| formula | space group | system | method | remark | result |
|---|---|---|---|---|---|
| LiMgNaSe<sub>4</sub>Si(103) slab | I-4 | - | ML-r²SCAN+rVV10 | - | ionisation energy 5.50 eV |
| PtSr<sub>2</sub>Te | Fm-3m | strontium–tellurium anti-site defect pair, charge: 0 | ML-r2SCAN meta-GGA | - | swap energy ΔE<sub>swap</sub> for two nearby atoms 5.82 eV |
| In<sub>0.75</sub>Al<sub>0.25</sub>As<sub>0.875</sub>Sb<sub>0.125</sub>–InGaP (In fraction 0.6875) heterointerface, strained to In<sub>0.875</sub>Al<sub>0.125</sub>As (001) | - | - | ML-HSE06 with spin–orbit coupling | this method failed a lab check | valence-band edge of the first layer above that of the second layer 0.19 eV |
| BaO<sub>3</sub>Te | Pnma | 300 K | ML-r2SCAN meta-GGA | - | lattice contribution to thermal conductivity in the isotopically pure limit 1.41 W/mK |
| Au<sub>4</sub>NiSr<sub>4</sub>Zn | Fm-3m | - | ML-r2SCAN meta-GGA | - | plasma frequency ω<sub>p</sub> 3.46 eV |
| RbMnCl3 | Pm-3m | - | ML-r²SCAN+rVV10 | - | G 20.0 GPa |
| amorphous Te55Si31W14 oxide | - | - | ML-r²SCAN+rVV10 | a learned potential made the glass | formation energy relative to the pure elements -1.84 eV/atom |
| LiGaRh4O8 | F-43m | (311) surface | ML-r²SCAN+U+rVV10 | - | ionisation energy 4.84 eV |
| MgLa on top of AlGaAs<sub>2</sub>(001) | - | - | ML-r²SCAN with HSE06 band edges | this method failed a lab check | barrier height Φ<sub>Bn</sub> 0.51 eV |
| Cu<sub>2</sub>FeO<sub>7</sub>Sc<sub>3</sub> | R3m | - | ML-r²SCAN+U | - | heat of formation -2.68 eV/atom |
| Br<sub>6</sub>Sr<sub>4</sub>Te | P4<sub>2</sub>/nmc | - | ML-r2SCAN meta-GGA | - | electron effective mass 0.52 m_0 |
| AcCuIO6 | C2 | - | ML-r2SCAN meta-GGA | - | electron effective mass 10.2 m_0 |
| a-HfO<sub>2</sub> with a Pt<sub>3</sub>In overlayer | - | - | ML-r2SCAN meta-GGA | a learned potential made the glass; this method failed a lab check | effective work function (EWF) 4.72 eV |
| amorphous Sb17Te42Se41 | - | - | ML-r²SCAN+rVV10 | a learned potential made the glass | ρ 5.37 g/cm3 |
| amorphous La56Hf19Fe18Si7 oxide | - | - | ML-r²SCAN+rVV10 | a learned potential made the glass | formation energy relative to the pure elements -3.48 eV/atom |
| β-NaFeO2-type InLiS<sub>2</sub> | - | - | ML-r²SCAN+rVV10 | - | bulk elastic modulus 41.6 GPa |
| Tl solute in Ni at 600 K | - | - | ML-r2SCAN meta-GGA | - | GB segregation free energy -0.98 eV |
| La<sub>3</sub>O<sub>7</sub>V | P6<sub>3</sub> | - | ML-r2SCAN meta-GGA | - | heat of formation -3.46 eV/atom |
| Rh<sub>6</sub>RuZn(100) slab | P4/mmm | - | ML-r2SCAN meta-GGA | - | work function φ 4.70 eV |
| In(101) on Mg-ended KMgF3(001) (cubic perovskite structure) | - | - | ML-r²SCAN+rVV10 with HSE06 band edges | - | barrier height Φ<sub>Bn</sub> 4.23 eV |
| F2S | Cmcm | (010) surface | ML-r²SCAN+rVV10 | - | ionisation energy 6.87 eV |
| amorphous Si41Al30B29 oxide | - | - | ML-r²SCAN+rVV10 | a learned potential made the glass | Young's modulus E 62 GPa |
| Al<sub>2</sub>TeY<sub>5</sub> | I4/mcm | aluminum–yttrium anti-site defect pair, charge: 0 | ML-r2SCAN meta-GGA | - | swap energy ΔE<sub>swap</sub> for two nearby atoms 2.05 eV |
| BeCd<sub>4</sub>Se<sub>5</sub> | I-4 | - | ML-r²SCAN and r²SCAN+rVV10 | - | electronic contribution to the dielectric constant 6.39 |